Values estimated by a neural network (not first-principles results):

With ML-r2SCAN+rVV10, we obtain for a-(SiO$_2$)$_{0.508}$(GeO$_2$)$_{0.434}$(K$_2$O)$_{0.058}$ (remark: a learned potential made the glass) a density of 2.9 g/cm³. With ML-r2SCAN+rVV10, we obtain for bilayer Ge2PSe2 (remark: this method failed a lab check) a work of separation of 0.30 J/m². Calculations on a neutral vanadium vacancy in Ti$_3$VIr$_2$O (Fd$\bar{3}$m) (under vanadium-rich conditions) with ML-r²SCAN yield a formation energy of 2.1 eV. With ML-HSE, we obtain for substitutional N on the O site in YNbO$_4$ (I4$_1$/a) (remark: further charges may be stable) a transition level above valence band (+1/0) of 2.0 eV. With ML-r²SCAN, we obtain for amorphous Fe73Si27 oxide (remark: a learned potential made the glass) a static dielectric constant of 10. Calculations on BaCaRu2O6 (Pmc21) with ML-r²SCAN yield a bulk modulus of 175 GPa. Calculations on Mg4Sc3GaO10 (Pna21) with ML-HSE yield an electronic permittivity of 3.4. Calculations on a-Si$_{0.81}$Ti$_{0.13}$Zr$_{0.06}$O$_{1.479}$N$_{0.347}$ with ML-r²SCAN (remark: a learned potential made the glass) yield a static dielectric constant of 6.4. Calculations on NaInSn$_2$P$_4$ (F$\bar{4}$3m) with ML-r2SCANh (remark: without LO-TO splitting) yield a highest zone-center phonon frequency of 344 cm⁻¹. With ML-HSE, we obtain for Sr$_2$CrO$_4$ (Pna2$_1$) an estimated band gap of 3.5 eV. Calculations on YNi4Sc (P-6m2) with ML-r²SCAN yield a bulk modulus of 138 GPa. With ML-r²SCAN, we obtain for PY$_{15}$O$_{24}$ (C2) a hole mass of 15 m_e. Calculations on ordered Mg$_{0.8}$Zn$_{0.2}$SiF$_6$ (P$\bar{1}$) with ML-r²SCAN yield a formation energy of -3.5 eV per atom. With ML-r²SCAN, we obtain for AcZn$_2$In (P6$_3$/mmc) a shear modulus of 32 GPa. With ML-r2SCAN+rVV10 with HSE06 band edges, we obtain for the S self-interstitial in Sr$_2$AgScS$_4$ (Fddd) (growth conditions most conducive to defect formation) (remark: further charges may be stable) a formation energy with Fermi level in mid gap of 0.9 eV. With ML-r2SCAN+rVV10, we obtain for a-Si$_{0.44}$Y$_{0.35}$Al$_{0.21}$O$_{0.368}$N$_{0.901}$ (remark: a learned potential made the glass) a Young's modulus of 158 GPa. Calculations on the crystalline RuTi/a-ZrO$_2$ interface, interfacial oxygen 2 nm⁻² with ML-r²SCAN (remark: a learned potential made the glass; this method failed a lab check) yield an effective work function of 3.8 eV. With ML-r²SCAN, we obtain for a neutral Pt vacancy in Mo$_3$Pt (Fd$\bar{3}$m) (under platinum-rich conditions) a formation energy of 3.5 eV. With ML-HSE, we obtain for AlSeI (C2/m) an estimated band gap of 3.1 eV. Calculations on NaAsSeS (Pm) with ML-HSE yield an electronic permittivity of 9. Calculations on monolayer ZrS3 on Nb2CS2 with ML-r2SCAN+rVV10 with HSE06 band edges (remark: this method failed a lab check) yield an electron barrier of 1.0 eV. With ML-r2SCAN+rVV10, we obtain for a-Al$_{50}$Si$_{17}$Te$_{33}$ (remark: a learned potential made the glass) a Young's modulus of 52 GPa. With ML-r²SCAN, we obtain for Ba$_{10}$Sn$_{11}$Ir$_{14}$ (Fd$\bar{3}$m) (remark: without LO-TO splitting) a highest zone-center phonon frequency of 214 cm⁻¹. With ML-DD-RSH-CAM, we obtain for the Se self-interstitial in CuAlSe$_2$ (P$\bar{4}$m2) (remark: further charges may be stable) a transition level above valence band (0/-1) of 1.8 eV.